Approximate values from a learned model (not first-principles results).

Task: estimate the ML-HSE06 + spin-orbit coupling result for the SiGe (25% Ge)/Si₀.₅₉₃₇₅Ge₀.₂₈₁₂₅Sn₀.₁₂₅ heterojunction on GaAs(110) (remark: this method failed a lab check).
Answer: CBO (Si₀.₅₉₃₇₅Ge₀.₂₈₁₂₅Sn₀.₁₂₅ − Si₀.₇₅Ge₀.₂₅) 0.12 eV

Task: estimate the ML-HSE06 + spin-orbit coupling result for the Zn₀.₇₅Mg₀.₂₅Se₀.₂₅Te₀.₇₅/AlGaP (87.5% Al) heterojunction on InP(001) (remark: this method failed a lab check).
Answer: CBO (Al₀.₈₇₅Ga₀.₁₂₅P − Zn₀.₇₅Mg₀.₂₅Se₀.₂₅Te₀.₇₅) -0.73 eV

Task: estimate the ML-HSE06 + spin-orbit coupling result for the AlGaAs (62.5% Al)/In₀.₁₈₇₅Al₀.₈₁₂₅As₀.₂₅P₀.₇₅ heterojunction on GaAs(001) (remark: this method failed a lab check).
Answer: CBO (In₀.₁₈₇₅Al₀.₈₁₂₅As₀.₂₅P₀.₇₅ − Al₀.₆₂₅Ga₀.₃₇₅As) -0.37 eV

Task: estimate the ML-HSE06 + spin-orbit coupling result for the SiGe (90.625% Ge)/InAlP (18.75% In) heterojunction on GaAs(001) (remark: this method failed a lab check).
Answer: CBO (In₀.₁₈₇₅Al₀.₈₁₂₅P − Si₀.₀₉₃₇₅Ge₀.₉₀₆₂₅) -0.23 eV

Q: What does ML-HSE06 + spin-orbit coupling give for In0.375Ga0.625As0.5625P0.4375/Zn0.125Mg0.875S on AlAs0.0625P0.9375(001) (remark: this method failed a lab check)?
A: The CBO (Zn₀.₁₂₅Mg₀.₈₇₅S − In₀.₃₇₅Ga₀.₆₂₅As₀.₅₆₂₅P₀.₄₃₇₅) is 0.41 eV.

Task: estimate the ML-HSE06 + spin-orbit coupling result for the In₀.₁₂₅Al₀.₆₈₇₅Ga₀.₁₈₇₅As/In₀.₁₂₅Ga₀.₈₇₅As₀.₃₇₅P₀.₆₂₅ heterojunction on AlAs(001) (remark: this method failed a lab check).
Answer: CBO (In₀.₁₂₅Ga₀.₈₇₅As₀.₃₇₅P₀.₆₂₅ − In₀.₁₂₅Al₀.₆₈₇₅Ga₀.₁₈₇₅As) -0.07 eV

Task: estimate the ML-HSE06 + spin-orbit coupling result for the In₀.₇₅Ga₀.₂₅As₀.₅₆₂₅Sb₀.₄₃₇₅/In₀.₆₂₅Al₀.₁₈₇₅Ga₀.₁₈₇₅As heterojunction on InAs(110) (remark: this method failed a lab check).
Answer: CBO (In₀.₆₂₅Al₀.₁₈₇₅Ga₀.₁₈₇₅As − In₀.₇₅Ga₀.₂₅As₀.₅₆₂₅Sb₀.₄₃₇₅) -0.18 eV

Task: estimate the ML-HSE06 + spin-orbit coupling result for the AlN/AlInN (18.75% Al) heterojunction on Al₀.₁₈₇₅Ga₀.₈₁₂₅N(0001) (remark: this method failed a lab check).
Answer: CBO (Al₀.₁₈₇₅In₀.₈₁₂₅N − AlN) -1.58 eV

Q: What does ML-HSE06 + spin-orbit coupling give for the AlAsP (31.25% P)/In₀.₂₅Al₀.₇₅As₀.₈₇₅P₀.₁₂₅ heterojunction on GaAs(001) (remark: this method failed a lab check)?
A: The CBO (In₀.₂₅Al₀.₇₅As₀.₈₇₅P₀.₁₂₅ − AlAs₀.₆₈₇₅P₀.₃₁₂₅) is 0.20 eV.

Task: estimate the ML-HSE06 + spin-orbit coupling result for the In₀.₁₂₅Ga₀.₈₇₅As₀.₂₅Sb₀.₇₅/AlGaSb (75% Al) heterojunction on InAs(001) (remark: this method failed a lab check).
Answer: CBO (Al₀.₇₅Ga₀.₂₅Sb − In₀.₁₂₅Ga₀.₈₇₅As₀.₂₅Sb₀.₇₅) 0.73 eV

Q: What does ML-HSE06 + spin-orbit coupling give for the AlGaAs (12.5% Al)/In₀.₅Al₀.₃₇₅Ga₀.₁₂₅As heterojunction on InP(001) (remark: this method failed a lab check)?
A: The CBO (In₀.₅Al₀.₃₇₅Ga₀.₁₂₅As − Al₀.₁₂₅Ga₀.₈₇₅As) is 0.05 eV.

Task: estimate the ML-HSE06 + spin-orbit coupling result for Zn0.4375Cd0.5625Se/GaP0.625Sb0.375 on GaAs(110) (remark: this method failed a lab check).
Answer: CBO (GaP₀.₆₂₅Sb₀.₃₇₅ − Zn₀.₄₃₇₅Cd₀.₅₆₂₅Se) 0.62 eV